Surrogate-model predictions

At the ML-predicted r²SCAN+rVV10 level, the YCu₅ (10-10)/BaZnO₂ (0001) interface (remark: this method failed a lab check: work of separation) shows an interfacial work of separation of 1.82 J/m².
At the ML-predicted r²SCAN+rVV10 level, the Lu (0001)/SnS₂ (0001) interface (remark: this method failed a lab check: work of separation) shows an interfacial work of separation of 4.45 J/m².
At the ML-predicted r²SCAN+rVV10 level, the VB₂ (10-12)/ThRh₃ (100) interface shows an interfacial work of separation of 5.8 J/m².
At the ML-predicted r²SCAN+rVV10 level, the Mo₂B (001)/NiB (111) interface shows an interfacial work of separation of 5.07 J/m².